Output of a DFT surrogate for real and hypothetical materials (not calculations).

We ran ML-r²SCAN+rVV10 on a neutral Hf vacancy in HfHg2AlTe4 (space group Pmn21) and found that its change in net magnetic moment per vacancy is -0.003 Bohr magnetons.
When a neutral Se vacancy in Pd2GaAlSe2S2 (space group C2) is calculated with ML-r²SCAN, the change in net magnetic moment per vacancy is 0.003 Bohr magnetons.
When a neutral selenium vacancy in K2Y4Se7 (space group P2_1/m, no. 11) is calculated with ML-r²SCAN, the change in net magnetic moment per vacancy is 0.008 Bohr magnetons.
We ran ML-r²SCAN on a neutral O vacancy in Mg2W7O15 (space group P21/m) and found that its change in net magnetic moment per vacancy is 0.002 Bohr magnetons.
We ran ML-r²SCAN on a neutral N vacancy in LaMg3N3 (space group Pm-3n) and found that its change in net magnetic moment per vacancy is 0.001 Bohr magnetons.
We ran ML-r²SCAN+rVV10 on a neutral arsenic vacancy in K6RbSnAs7S15 (space group P1, no. 1) and found that its change in net magnetic moment per vacancy is 0.995 Bohr magnetons.
We ran ML-r²SCAN on a neutral zinc vacancy in SmEr2Zn4Co9Pb2 (space group P-3m1, no. 164) (remark: 4f moments left out) and found that its change in net magnetic moment per vacancy is 0.718 Bohr magnetons.
We ran ML-r²SCAN on a neutral selenium vacancy in Sr2MgCdP2Se (space group P2/m, no. 10) and found that its change in net magnetic moment per vacancy is 0.003 Bohr magnetons.
We ran ML-r²SCAN+rVV10 on a neutral Si vacancy in Si8Se3 (space group R-3m) and found that its change in net magnetic moment per vacancy is 0.001 Bohr magnetons.
When a neutral silver vacancy in Ag2HgSiS4 (space group Pmn2_1, no. 31) is calculated with ML-r²SCAN, the change in net magnetic moment per vacancy is -0.003 Bohr magnetons.
We ran ML-r²SCAN on a neutral cobalt vacancy in Mn4Co4Ni4GeSi3 (space group P4mm, no. 99) and found that its change in net magnetic moment per vacancy is -2.443 Bohr magnetons.
We ran ML-r²SCAN on a neutral Se vacancy in ZrTeSe2 (space group P21/c) and found that its change in net magnetic moment per vacancy is -0.001 Bohr magnetons.
We ran ML-r²SCAN+U on a neutral oxygen vacancy in ZrMoO4 (space group I4_1/amd, no. 141) and found that its change in net magnetic moment per vacancy is 0.908 Bohr magnetons.
We ran ML-r²SCAN on a neutral carbon vacancy in Ba2Zr2C3 (space group C2/m, no. 12) and found that its change in net magnetic moment per vacancy is -0.004 Bohr magnetons.
When a neutral calcium vacancy in CaSc4N3 (space group P6_3/mmc, no. 194) is calculated with ML-r²SCAN, the change in net magnetic moment per vacancy is 0.004 Bohr magnetons.
We ran ML-r²SCAN on a neutral cadmium vacancy in HgCd2MgO4 (space group I-4, no. 82) and found that its change in net magnetic moment per vacancy is 0.030 Bohr magnetons.
We ran ML-r²SCAN on a neutral nitrogen vacancy in Zr8C3N4 (space group C2/m, no. 12) and found that its change in net magnetic moment per vacancy is -0.001 Bohr magnetons.
When a neutral oxygen vacancy in RbGaO2 (space group Pna2_1, no. 33) is calculated with ML-r²SCAN, the change in net magnetic moment per vacancy is -0.003 Bohr magnetons.
We ran ML-r²SCAN on a neutral bismuth vacancy in Hf2InBi (space group P6_3/mmc, no. 194) and found that its change in net magnetic moment per vacancy is 0.003 Bohr magnetons.
When a neutral cobalt vacancy in KCoHfO3 (space group Cmcm, no. 63) is calculated with ML-r²SCAN+rVV10, the change in net magnetic moment per vacancy is 2.085 Bohr magnetons.
When a neutral N vacancy in La8Zr7N6 (space group R-3m) is calculated with ML-r²SCAN, the change in net magnetic moment per vacancy is 0.004 Bohr magnetons.
When a neutral sulfur vacancy in ScIn7Hg4S16 (space group I-4, no. 82) is calculated with ML-r²SCAN+rVV10, the change in net magnetic moment per vacancy is 0.001 Bohr magnetons.
When a neutral In vacancy in InTh4As5 (space group R-3m) is calculated with ML-r²SCAN, the change in net magnetic moment per vacancy is 0.000 Bohr magnetons.
We ran ML-r²SCAN+rVV10 on a neutral Se vacancy in Ag2HgSiSe4 (space group P4/mcc) and found that its change in net magnetic moment per vacancy is 0.001 Bohr magnetons.
We ran ML-r²SCAN on a neutral cobalt vacancy in Sc2CoAl4Ge2 (space group I4/mmm, no. 139) and found that its change in net magnetic moment per vacancy is 0.004 Bohr magnetons.
When a neutral indium vacancy in LiCu2In (space group Fm-3m, no. 225) is calculated with ML-r²SCAN, the change in net magnetic moment per vacancy is -0.005 Bohr magnetons.
We ran ML-r²SCAN on a neutral Ni vacancy in TaNiGe (space group Cmcm) and found that its change in net magnetic moment per vacancy is 0.001 Bohr magnetons.
We ran ML-r²SCAN+rVV10 on a neutral lead vacancy in La4AuPb3 (space group R-3m, no. 166) and found that its change in net magnetic moment per vacancy is -0.001 Bohr magnetons.
We ran ML-r²SCAN on a neutral O vacancy in GaVO3 (space group Pnma) and found that its change in net magnetic moment per vacancy is -0.025 Bohr magnetons.
We ran ML-r²SCAN on a neutral N vacancy in Mg5HfN4 (space group P2/m) and found that its change in net magnetic moment per vacancy is 0.006 Bohr magnetons.
When a neutral O vacancy in Pr3Lu3Rh2O12 (space group Ibam) is calculated with ML-r²SCAN (remark: 4f moments left out), the change in net magnetic moment per vacancy is 0.002 Bohr magnetons.
When a neutral nickel vacancy in CuNiPt2 (space group P4/mmm, no. 123) is calculated with ML-r²SCAN, the change in net magnetic moment per vacancy is -0.875 Bohr magnetons.